Machine-learning estimates, not calculations

2H-WS2 (space group P63/mmc), interstitial Be next to interstitial S
functional: surrogate DFT-HSE06
E_bind for (Be_{i}–S_{i})^• formed from Be_{i}^• + S_{i}^× (isolated defects minus complex): 0.95 eV

zinc-blende GaAs (space group F-43m), La on Ga's site next to interstitial K
functional: estimated DFT-HSE06
E_bind for (La_{Ga}–K_{i})^• formed from La_{Ga}^× + K_{i}^• (isolated defects minus complex): 0.14 eV

periclase (magnesium monoxide), Hf_{Mg}-Mg_{i} pair
functional: ML-DFT-HSE06
E_bind for neutral defects (isolated defects minus complex): 1.12 eV

wurtzite ZnO (space group P6$_{3}$mc, No. 186), pair made of K on the Zn site and P on the O site
functional: ML-DFT-HSE06
E_bind for (K_{Zn}–P_{O})^•••• formed from K_{Zn}^• + P_{O}^••• (isolated defects minus complex): 4.27 eV